Learned estimates of DFT results for known or invented materials

A neutral Tm vacancy in TmY3Au2As4 (#194) (Tm-rich) was studied in ML-DFT-r2SCAN, where its defect formation enthalpy ΔH_f equals 4.16 eV.

Within ML-r2SCAN+U, Nd8MnCr7O24 (#2) is found to have a conduction-band effective mass of 4.3 m_0.

Within ML-r2SCAN+rVV10, the (111) surface of Cs11AgBi2Sb2As4 (C2/c) is found to have an ionization energy of 2.08 eV.

Within ML-DFT-r2SCAN, the (001) surface plane of Y2SnSe (#141) is found to have an E_surf of 0.64 J/m2.